Calculated results with some random noise added

We ran approximate HSE06 on a boron-on-silicon substitution neighboring a silicon vacancy in 4H-silicon carbide (P6_3mc) (remark: B_Si–v_Si can rearrange into a lower defect) and found that its double acceptor level (-/2-) above Ev is 1.59 eV.
We ran approximate HSE06 on C on O's site next to Hf on Ga's site in β-Ga2O3 (C2/m) and found that its transition level (+/-) above Ev is 3.1 eV.
When an indium-on-hafnium substitution neighboring a scandium-on-hafnium substitution in monoclinic hafnium oxide (P2_1/c) is calculated with approximate HSE06, the acceptor level (0/-) above Ev is 0.83 eV.
We ran approximate HSE06 on C on O's site next to N on O's site in HfZrO4 (Pc) (an ordered alloy) (remark: the host may rearrange around C_O–N_O(+7); C_O–N_O(+7) may not be converged; C_O–N_O(+5) may not be converged; a level of C_O–N_O may be missing) and found that its transition level (7+/5+) above Ev is 0.66 eV.
We ran approximate HSE06 on C on S's site next to Cl on S's site in 2H-MoS2 (P63/mmc) and found that its acceptor level (0/-) above Ev is 0.58 eV.
We ran approximate HSE06 on a sulfur-on-phosphorus substitution neighboring a tellurium-on-phosphorus substitution in GaP (gallium phosphide) (remark: the host may rearrange around S_P–Te_P(0)) and found that its transition level (2+/0) above Ev is 1.88 eV.
When a silicon vacancy in hafnon (hafnium silicate) is calculated with approximate HSE06 (remark: v_Si(-4) may not be converged; v_Si can rearrange into a lower defect), the transition level (-/4-) above Ev is 3.4 eV.
When a silver-on-zinc substitution in zinc-blende ZnS (F-43m) is calculated with approximate HSE06, the acceptor level (0/-) above Ev is 0.8 eV.
We ran approximate HSE06 on a nitrogen-on-oxygen substitution neighboring a phosphorus-on-silicon substitution in zircon (ZrSiO4) (remark: the host may rearrange around N_O–P_Si(+3)) and found that its triple donor level (3+/2+) above Ev is 0.25 eV.
We ran approximate HSE06 on arsenic on the gallium site neighboring a copper-on-gallium substitution in GaAs (gallium arsenide) and found that its donor level (+/0) above Ev is 0.79 eV.
When boron on the nitrogen site neighboring a beryllium-on-boron substitution in h-boron nitride (P6_3/mmc) is calculated with approximate HSE06, the double acceptor level (-/2-) above Ev is 4.68 eV.
We ran approximate HSE06 on a magnesium-on-tin substitution in rutile tin dioxide (P4_2/mnm) and found that its double acceptor level (-/2-) above Ev is 1.06 eV.
We ran approximate HSE06 on a nitrogen-on-oxygen substitution in InGaZnO4 (IGZO) (P2/m) (an ordered alloy) and found that its acceptor level (0/-) above Ev is 2.65 eV.
We ran approximate HSE06 on C on N's site next to a vacancy of N in wurtzite GaN (P63mc) and found that its transition level (2+/0) above Ev is 0.49 eV.
When a nitrogen–silicon divacancy in β-silicon nitride is calculated with approximate HSE06 (remark: v_N–v_Si(-4) may not be converged; at or just beyond a band edge in HSE06), the transition level (3-/4-) above Ev is 5.35 eV.
We ran approximate HSE06 on arsenic on the boron site in zinc-blende boron arsenide and found that its double donor level (2+/+) above Ev is 0.18 eV.
We ran approximate HSE06 on B on Si's site next to B on Si's site in Si2N2O (Cmc21) (remark: the host may rearrange around B_Si–B_Si(+1); the host may rearrange around B_Si–B_Si(0)) and found that its donor level (+/0) above Ev is 1.07 eV.
We ran approximate HSE06 on La on Zr's site next to Ti on Zr's site in monoclinic ZrO2 (P21/c) (remark: the host may rearrange around La_Zr–Ti_Zr(+1)) and found that its donor level (+/0) above Ev is 0.57 eV.
We ran approximate HSE06 on a nitrogen-on-oxygen substitution neighboring an aluminum vacancy in rhombohedral lanthanum aluminate (R-3c) and found that its transition level (+/3-) above Ev is 2.56 eV.
We ran approximate HSE06 on a carbon-on-aluminum substitution in sapphire (alumina) and found that its acceptor level (0/-) above Ev is 4.7 eV.
We ran approximate HSE06 on Fe on Ti's site next to a vacancy of O in tetragonal SrTiO3 (I4/mcm) (remark: sensitive to the host's soft mode; the perfect host can distort, which the reference lacks) and found that its donor level (+/0) above Ev is 2.46 eV.
We ran approximate HSE06 on a vacancy of In next to interstitial H in bixbyite In2O3 (Ia-3) (remark: the host may rearrange around v_In–H_i(+1)) and found that its transition level (+/2-) above Ev is 1.39 eV.
We ran approximate HSE06 on Se on P's site next to Sn on In's site in zinc-blende InP (F-43m) and found that its donor level (+/0) above Ev is 1.33 eV.
When an aluminum-on-titanium substitution neighboring a fluorine-on-oxygen substitution in rutile titanium dioxide is calculated with approximate HSE06 (remark: sensitive to the host's soft mode), the donor level (+/0) above Ev is -0.09 eV.